Output of a DFT surrogate for real and hypothetical materials (not simulated directly):

We ran ML-DFT (r2SCAN) on Pd2As (Pnma) and found that its bare intraband plasma frequency ħω_p is 4.04 eV.

We ran ML-DFT (r2SCAN) on UScNi6 (No. 187) and found that its bare intraband plasma frequency ħω_p is 2.28 eV.

When HfZr3Cu2Ni6Ge8 (No. 99) is calculated with ML-DFT (r2SCAN), the bare intraband plasma frequency ħω_p is 3.38 eV.

When Y2As (No. 62) is calculated with ML-DFT (r2SCAN), the bare intraband plasma frequency ħω_p is 1.98 eV.

We ran ML-DFT (r2SCAN) on YMg2Cl3 (No. 164) and found that its bare intraband plasma frequency ħω_p is 2.36 eV.

When Sc4SnC2S (P-6m2) is calculated with ML-DFT (r2SCAN), the bare intraband plasma frequency ħω_p is 3.59 eV.

When CaMgSn (No. 186) is calculated with ML-DFT (r2SCAN), the bare intraband plasma frequency ħω_p is 1.55 eV.

When Ca5Pd4Cu (P4/mmm) is calculated with ML-DFT (r2SCAN), the bare intraband plasma frequency ħω_p is 4.36 eV.

When Sc3Nb (No. 194) is calculated with ML-DFT (r2SCAN), the bare intraband plasma frequency ħω_p is 2.65 eV.

We ran ML-DFT (r2SCAN) on La2Rh5B4 (No. 69) and found that its bare intraband plasma frequency ħω_p is 2.87 eV.

We ran ML-DFT (r2SCAN) on BaCu4Pd2 (No. 139) and found that its bare intraband plasma frequency ħω_p is 4.11 eV.

We ran ML-DFT (r2SCAN) on LaNi4Al (Cmcm) and found that its bare intraband plasma frequency ħω_p is 3.02 eV.

We ran ML-DFT (r2SCAN) on Hf3NiAs4 (No. 6) and found that its bare intraband plasma frequency ħω_p is 1.78 eV.

When SrPt4Pd4 (No. 194) is calculated with ML-DFT (r2SCAN), the bare intraband plasma frequency ħω_p is 4.48 eV.

We ran ML-DFT (r2SCAN) on La3Cu2Zn (No. 164) and found that its bare intraband plasma frequency ħω_p is 4.14 eV.

We ran ML-DFT (r2SCAN) on Au9Ga2Ba (P4/mmm) and found that its bare intraband plasma frequency ħω_p is 4.84 eV.

When MoPd12Ga3 (No. 123) is calculated with ML-DFT (r2SCAN), the bare intraband plasma frequency ħω_p is 2.92 eV.

When Mg5Cu3 (No. 123) is calculated with ML-DFT (r2SCAN), the bare intraband plasma frequency ħω_p is 7.56 eV.

When Sr3In11Ga2Ag12Pt3 (No. 123) is calculated with ML-DFT (r2SCAN), the bare intraband plasma frequency ħω_p is 5.03 eV.

When Hg4Pa3VO12 (Im-3m) is calculated with ML-DFT (r2SCAN), the bare intraband plasma frequency ħω_p is 1.24 eV.

When Y2RhIn (No. 62) is calculated with ML-DFT (r2SCAN), the bare intraband plasma frequency ħω_p is 2.59 eV.

When Fe6ZnC (No. 123) is calculated with ML-DFT (r2SCAN), the bare intraband plasma frequency ħω_p is 3.72 eV.

When LaPdAuSn2 (P4/nmm) is calculated with ML-DFT (r2SCAN), the bare intraband plasma frequency ħω_p is 4.94 eV.

We ran ML-DFT (r2SCAN) on YCuHg3 (No. 194) and found that its bare intraband plasma frequency ħω_p is 4.76 eV.